Approximate values from a learned model for possibly hypothetical materials:

La2Mg2At4PdPb in P-1, #2 by ML-r2SCAN meta-GGA -> r2SCAN gap without the coupling 0.90 eV
Cs3NaW2S8 in P-3m1 by ML-r2SCAN meta-GGA -> r2SCAN gap without the coupling 2.43 eV
TaOF3 in P-1 by ML-r2SCAN meta-GGA -> r2SCAN gap without the coupling 5.04 eV
CsTi2TlH2F12 in P1, #1 by ML-r2SCAN meta-GGA -> r2SCAN gap without the coupling 4.26 eV
C2H9N4O4PS in P-1 by ML-r2SCAN meta-GGA -> r2SCAN gap without the coupling 3.68 eV
Rb2Mg3SiAs4 in Cm, #8 by ML-r2SCAN meta-GGA -> r2SCAN gap without the coupling 0.89 eV
HfSn3Bi2O8 in P42/mbc, #135 by ML-r2SCAN meta-GGA -> r2SCAN gap without the coupling 1.21 eV
Rb2AgAlP2 in Ibam, #72 by ML-r2SCAN meta-GGA -> r2SCAN gap without the coupling 1.29 eV
KNaZrS3 in C2/c, #15 by ML-r2SCAN meta-GGA -> r2SCAN gap without the coupling 2.32 eV
RbLi2YV2O8 in Pmmm, #47 by ML-r2SCAN meta-GGA -> r2SCAN gap without the coupling 3.85 eV
Na2LaAlO4 in P2/m, #10 by ML-r2SCAN meta-GGA -> r2SCAN gap without the coupling 3.54 eV
HgSb6Te7S3 in R-3m, #166 by ML-r2SCAN meta-GGA -> r2SCAN gap without the coupling 0.24 eV
Tl2Li3GaO4 in Ibam, #72 by ML-r2SCAN meta-GGA -> r2SCAN gap without the coupling 2.26 eV
C22H20CdN6O10 in P-1 by ML-r2SCAN meta-GGA -> r2SCAN gap without the coupling 2.53 eV
Na2PbCeBr8 in P2/m, #10 by ML-r2SCAN meta-GGA -> r2SCAN gap without the coupling 0.61 eV
H2TlI5 in I4mm by ML-r2SCAN meta-GGA -> r2SCAN gap without the coupling 1.44 eV
K2UO2Br4 in P21/c, #14 by ML-r2SCAN meta-GGA -> r2SCAN gap without the coupling 2.09 eV
PrMoO4Cl in P21/c by ML-r2SCAN meta-GGA (remark: 4f levels left out) -> r2SCAN gap without the coupling 3.27 eV
C12H10CdCl2N2O6 in P21/c, #14 by ML-r2SCAN meta-GGA -> r2SCAN gap without the coupling 3.33 eV
Sc3Hg6H13O6 in P-1, #2 by ML-r2SCAN meta-GGA -> r2SCAN gap without the coupling 1.78 eV
Rb3OCl in P63/mmc, #194 by ML-r2SCAN meta-GGA -> r2SCAN gap without the coupling 1.30 eV
Fr3TcO3 in P21/m, #11 by ML-r2SCAN meta-GGA -> r2SCAN gap without the coupling 1.43 eV
Li2MgSnSe4 in I-4 by ML-r2SCAN meta-GGA -> r2SCAN gap without the coupling 2.33 eV
CuTeSe2 in Cc, #9 by ML-r2SCAN meta-GGA -> r2SCAN gap without the coupling 0.33 eV